Machine-learning estimates, not calculations

Within ML-predicted HSE06, S on Si's site next to interstitial Cr in silicon (remark: shallow levels aren't counted) is found to have a thermodynamic charge transition level (+2/+1) from the valence band of 0.1 eV. Within ML-estimated HSE06, the first-neighbour pair formed by the I-on-N substitution and O at a site normally held by N in wurtzite GaN (P63mc) is found to have a binding energy, neutral complex from neutral partners of 0.32 eV. The first-neighbour pair formed by Sc at a site normally held by Ge and As on the Si sublattice in zinc-blende SiGe (an ordered alloy) was studied in ML-predicted HSE06, where its fixed-charge binding energy for As_Si(+1) + Sc_Ge(-1) → As_Si–Sc_Ge(0) equals 0.8 eV. Within ML-predicted HSE06, C at an interstitial site and a single Ni interstitial side by side in diamond-cubic Ge (Fd-3m) (remark: shallow levels aren't counted) is found to have a transition level above valence band (+1/0) of 0.01 eV. Within ML-HSE06, the B_Si-Cl_C complex in 3C-SiC (remark: shallow levels aren't counted) is found to have a transition level for +2/+1 relative to the VBM of 1.91 eV. The first-neighbour pair formed by As on the O sublattice and substitutional F on the O site in monoclinic HfO2 (P21/c) was studied in ML-predicted HSE06 (remark: shallow levels aren't counted), where its transition level above valence band (+8/+6) equals 0.65 eV. The 1NN complex of Mo on the Al sublattice with one Na atom in place of a host Al atom in sapphire (Al2O3) was studied in ML-predicted HSE06, where its binding energy for E_F pinned at mid-gap equals 1.15 eV. Within surrogate HSE06, Ga on Zn's site next to Lu on Zn's site in wurtzite ZnO is found to have a binding energy (positive if they attract) (Ga_Zn(+1) + Lu_Zn(+1) → Ga_Zn–Lu_Zn(+2)) of -0.44 eV.